Values estimated by a neural network for real and hypothetical materials (not first-principles results).

When the interface of NaTaO₃ with PbGe₀.₂₅Ti₀.₇₅O₃ grown on NdGaO₃(001) is calculated with an ML model of a dielectric-dependent hybrid + SOC (remark: this method failed a lab check), the conduction band offset (second layer relative to the first layer) is -0.50 eV.
We ran an ML model of a dielectric-dependent hybrid + SOC on the interface of CaTi₀.₂₅Zr₀.₇₅O₃ with BaGe₀.₇₅Ti₀.₂₅O₃ grown on Sr₀.₅Ca₀.₅TiO₃(001) (remark: this method failed a lab check) and found that its conduction band offset (second layer relative to the first layer) is -1.28 eV.
When the interface of β-Ga₁.₅Al₀.₅O₃ with β-AlGa₀.₅In₀.₅O₃ grown on β-AlGaO₃(001) is calculated with an ML model of a dielectric-dependent hybrid + SOC (remark: this method failed a lab check), the conduction band offset (second layer relative to the first layer) is -0.39 eV.
When the interface of Y₀.₅La₀.₅LuO₃ with SrSnO₃ grown on BiScO₃(001) is calculated with an ML model of a dielectric-dependent hybrid + SOC (remark: this method failed a lab check), the conduction band offset (second layer relative to the first layer) is -3.34 eV.
When the interface of SrTi₀.₅Sn₀.₅O₃ with LaGaO₃ grown on Ba₀.₅Pb₀.₅Hf₀.₂₅Ti₀.₇₅O₃(001) is calculated with an ML model of a dielectric-dependent hybrid + SOC (remark: this method failed a lab check), the conduction band offset (second layer relative to the first layer) is 0.58 eV.
When the interface of Pb₀.₅Sr₀.₅HfO₃ with LaScO₃ grown on AgNbO₃(001) is calculated with an ML model of a dielectric-dependent hybrid + SOC (remark: this method failed a lab check), the conduction band offset (second layer relative to the first layer) is 1.47 eV.
When the interface of BaTiO₃ with K₀.₅Ag₀.₅Nb₀.₇₅Sb₀.₂₅O₃ grown on SrZrO₃(001) is calculated with an ML model of a dielectric-dependent hybrid + SOC (remark: this method failed a lab check), the conduction band offset (second layer relative to the first layer) is -0.32 eV.
When the interface of SrSn₀.₂₅Zr₀.₇₅O₃ with Pb₀.₅Ba₀.₅SnO₃ grown on BaSnO₃(001) is calculated with an ML model of a dielectric-dependent hybrid + SOC (remark: this method failed a lab check), the conduction band offset (second layer relative to the first layer) is -2.83 eV.
We ran an ML model of a dielectric-dependent hybrid + SOC on Sr0.5Pb0.5SnO3/Y0.5Bi0.5Al0.25Sc0.75O3 on Sr0.5Pb0.5SnO3(001) (remark: this method failed a lab check) and found that its conduction band offset (second layer relative to the first layer) is 1.15 eV.
We ran an ML model of a dielectric-dependent hybrid + SOC on the interface of β-Al₀.₅In₀.₂₅Ga₁.₂₅O₃ with β-Sc₂O₃ grown on β-Al₀.₅Ga₁.₅O₃(001) (remark: this method failed a lab check) and found that its conduction band offset (second layer relative to the first layer) is 1.13 eV.
We ran an ML model of a dielectric-dependent hybrid + SOC on the interface of Bi₀.₅La₀.₅LuO₃ with BiScO₃ grown on SrSnO₃(001) (remark: this method failed a lab check) and found that its conduction band offset (second layer relative to the first layer) is -0.59 eV.
We ran an ML model of a dielectric-dependent hybrid + SOC on CaHfO3/Ba0.5Sr0.5TiO3 on K0.5Ag0.5TaO3(001) (remark: this method failed a lab check) and found that its conduction band offset (second layer relative to the first layer) is -2.69 eV.
We ran an ML model of a dielectric-dependent hybrid + SOC on the interface of β-Al₀.₂₅In₀.₂₅Ga₁.₅O₃ with β-In₀.₅Al₀.₅GaO₃ grown on β-AlGaO₃(010) (remark: this method failed a lab check) and found that its conduction band offset (second layer relative to the first layer) is -0.14 eV.
When the interface of β-Al₀.₂₅In₀.₅Ga₁.₂₅O₃ with β-Ga₂O₃ grown on β-Al₀.₂₅Ga₁.₇₅O₃(001) is calculated with an ML model of a dielectric-dependent hybrid + SOC (remark: this method failed a lab check), the conduction band offset (second layer relative to the first layer) is 0.23 eV.
When the interface of BaGeO₃ with KTaO₃ grown on Ba₀.₅Sr₀.₅TiO₃(001) is calculated with an ML model of a dielectric-dependent hybrid + SOC (remark: this method failed a lab check), the conduction band offset (second layer relative to the first layer) is 1.73 eV.
When the interface of KNbO₃ with Bi₀.₅La₀.₅InO₃ grown on KNbO₃(001) is calculated with an ML model of a dielectric-dependent hybrid + SOC (remark: this method failed a lab check), the conduction band offset (second layer relative to the first layer) is 1.82 eV.
We ran an ML model of a dielectric-dependent hybrid + SOC on the interface of Ca₀.₅Sr₀.₅SnO₃ with KNb₀.₇₅Ta₀.₂₅O₃ grown on LSAT(001) (remark: this method failed a lab check) and found that its conduction band offset (second layer relative to the first layer) is -1.45 eV.
We ran an ML model of a dielectric-dependent hybrid + SOC on CaHf0.25Ti0.75O3/SrZr0.25Hf0.75O3 on Sr0.5Pb0.5Hf0.75Ti0.25O3(001) (remark: this method failed a lab check) and found that its conduction band offset (second layer relative to the first layer) is 1.86 eV.
We ran an ML model of a dielectric-dependent hybrid + SOC on β-Al0.75Ga1.25O3/β-Al0.75In0.25GaO3 on β-Al0.5Ga1.5O3(001) (remark: this method failed a lab check) and found that its conduction band offset (second layer relative to the first layer) is -0.24 eV.
When KSbO3/CaHfO3 on PbZrO3(001) is calculated with an ML model of a dielectric-dependent hybrid + SOC (remark: this method failed a lab check), the conduction band offset (second layer relative to the first layer) is 3.95 eV.
When the interface of LaScO₃ with AgNbO₃ grown on AgNbO₃(001) is calculated with an ML model of a dielectric-dependent hybrid + SOC (remark: this method failed a lab check), the conduction band offset (second layer relative to the first layer) is -3.24 eV.
We ran an ML model of a dielectric-dependent hybrid + SOC on the interface of Sr₀.₅Ca₀.₅Hf₀.₇₅Sn₀.₂₅O₃ with PbZrO₃ grown on PbZrO₃(001) (remark: this method failed a lab check) and found that its conduction band offset (second layer relative to the first layer) is -1.64 eV.
When the interface of Ag₀.₅K₀.₅TaO₃ with PbTiO₃ grown on SrSn₀.₇₅Ti₀.₂₅O₃(001) is calculated with an ML model of a dielectric-dependent hybrid + SOC (remark: this method failed a lab check), the conduction band offset (second layer relative to the first layer) is -0.26 eV.
When the interface of β-Ga₂O₃ with β-AlGa₀.₇₅In₀.₂₅O₃ grown on β-Al₀.₇₅Ga₁.₂₅O₃(010) is calculated with an ML model of a dielectric-dependent hybrid + SOC (remark: this method failed a lab check), the conduction band offset (second layer relative to the first layer) is 0.61 eV.
When the interface of Y₀.₅La₀.₅ScO₃ with KSb₀.₅Nb₀.₅O₃ grown on SrTiO₃(001) is calculated with an ML model of a dielectric-dependent hybrid + SOC (remark: this method failed a lab check), the conduction band offset (second layer relative to the first layer) is -1.97 eV.
When CaZr0.25Ti0.75O3/SrHf0.5Ti0.5O3 on SrTiO3(001) is calculated with an ML model of a dielectric-dependent hybrid + SOC (remark: this method failed a lab check), the conduction band offset (second layer relative to the first layer) is 0.53 eV.
When the interface of β-Y₀.₅Lu₀.₅GaO₃ with β-In₀.₂₅Al₀.₇₅GaO₃ grown on β-Al₀.₂₅In₀.₅Ga₁.₂₅O₃(010) is calculated with an ML model of a dielectric-dependent hybrid + SOC (remark: this method failed a lab check), the conduction band offset (second layer relative to the first layer) is -0.48 eV.
We ran an ML model of a dielectric-dependent hybrid + SOC on the interface of β-Ga₁.₅Al₀.₅O₃ with β-Al₁.₂₅In₀.₂₅Ga₀.₅O₃ grown on β-AlGaO₃(001) (remark: this method failed a lab check) and found that its conduction band offset (second layer relative to the first layer) is 0.23 eV.
We ran an ML model of a dielectric-dependent hybrid + SOC on the interface of β-Ga₁.₂₅Al₀.₇₅O₃ with β-Ga₀.₅Al₁.₅O₃ grown on β-Al₀.₂₅In₀.₅Ga₁.₂₅O₃(010) (remark: this method failed a lab check) and found that its conduction band offset (second layer relative to the first layer) is 0.65 eV.
When the interface of Ba₀.₅Ca₀.₅Hf₀.₂₅Ti₀.₇₅O₃ with LaSc₀.₅Ga₀.₅O₃ grown on Ca₀.₅Pb₀.₅Zr₀.₅Ge₀.₅O₃(001) is calculated with an ML model of a dielectric-dependent hybrid + SOC (remark: this method failed a lab check), the conduction band offset (second layer relative to the first layer) is 3.00 eV.
We ran an ML model of a dielectric-dependent hybrid + SOC on the interface of Pb₀.₅Sr₀.₅SnO₃ with BiY₀.₅In₀.₅O₃ grown on KTa₀.₂₅Nb₀.₇₅O₃(001) (remark: this method failed a lab check) and found that its conduction band offset (second layer relative to the first layer) is 0.86 eV.
We ran an ML model of a dielectric-dependent hybrid + SOC on the interface of CaSnO₃ with CaTiO₃ grown on YScO₃(001) (remark: this method failed a lab check) and found that its conduction band offset (second layer relative to the first layer) is -0.30 eV.